All results below come from a machine-learned surrogate that estimates what the named method would give; none is a calculation or measurement. Some random noise has been added.

Our ML-predicted HSE06 estimate of the binding energy (positive if they attract) (between neutral defects) for the complex formed by palladium replacing germanium and rhenium replacing germanium (Pd_Ge–Re_Ge) in zinc-blende Si0.5Ge0.5 (F-43m, alloy in an ordered configuration) is about 0.1 eV.
Within ML-predicted HSE06, the incremental interstitial binding energy for the defect in diamond cubic Si (Fd-3m) made by adding Ta at an interstitial site to the In4V complex (remark: all defects neutral) comes to 1.3 eV.
For N on Ge's site next to interstitial B in zinc-blende SiGe (F-43m, an ordered alloy), ML-predicted HSE06 gives the association energy (energy released on pairing) for neutral defects as about 4.05 eV.
ML-predicted HSE06 predicts the total neutral-cluster binding energy for the vacancy-dopant cluster Be4V in germanium (Ge) to be 2.2 eV.
For Ga on Ge's site next to interstitial Na in diamond-cubic Ge (Fd-3m), the ML-predicted HSE06 E_b for neutral pair from neutral constituents (energy cost of separating the pair) is 1.04 eV.
Applied to the Be_Ge–N_Ge pair in Ge, ML-predicted HSE06 gives the binding energy (positive if they attract) (between neutral defects) as 1.2 eV.
This section concerns the Bi–Y complex (BiSi–YGe) in zinc blende SiGe (ordered alloy phase), whose binding energy (positive if they attract) (between neutral defects) in ML-predicted HSE06 is 2.2 eV.
With ML-predicted HSE06, the E<sub>b</sub> (neutral defects, > 0 is attractive) for a Fe–Sb defect pair (Fe<sub>Ge</sub>–Sb<sub>Ge</sub>) in germanium is about 1.67 eV.
Result for diamond-cubic germanium containing interstitial Ta attached to a vacancy with four Ga on neighbouring lattice sites, ML-predicted HSE06 level, capture energy (drop in energy on adding one neutral interstitial to the neutral cluster): 2.4 eV.
With exchange and correlation described by ML-predicted HSE06, the complex binding energy (neutral defects, energy cost of separating the pair) for a complex of a substitutional sulfur impurity and a substitutional gold impurity (S_Si–Au_Si) in diamond cubic silicon is 2.19 eV.
Method: ML-predicted HSE06; property: interstitial trapping energy (energy before capture minus energy after, neutral charge states throughout); structure: Zn at an interstitial site trapped by the Bi3V complex in diamond-cubic Ge (Fd-3m); value: 2.7 eV.
With exchange and correlation described by ML-predicted HSE06, the interstitial trapping energy (energy before capture minus energy after, neutral charge states throughout) for the defect in diamond-cubic Ge (Fd-3m) made by adding one Pt atom in an interstitial position to a single Ga3V defect is 4.26 eV.
With the ML-predicted HSE06 functional, the interstitial-to-cluster binding energy for the Li_i defect held at the Zn4V complex in diamond-cubic Ge (Fd-3m) (remark: all defects neutral) works out to 1.1 eV.
With the ML-predicted HSE06 functional, the complex binding energy for neutral pair from neutral constituents (energy released on pairing) for the Zr$_\text{Si}$–S$_\text{i}$ pair in zinc-blende Si$_{0.5}$Ge$_{0.5}$ (ordered alloy) works out to 1.98 eV.
For the binding energy of the complex for neutral defects (energy released on pairing) for interstitial B neighboring B incorporated on the Si sublattice in zincblende Si0.5Ge0.5 (F-43m, modeled as an ordered alloy), the ML-predicted HSE06 value is 2.0 eV.
System: a vacancy decorated with two Ga and two Sn on adjacent substitutional sites in diamond-cubic Ge (Fd-3m, No. 227); functional: ML-predicted HSE06; total association energy (energy released when the vacancy and all dopants come together, all species neutral): 2.15 eV.
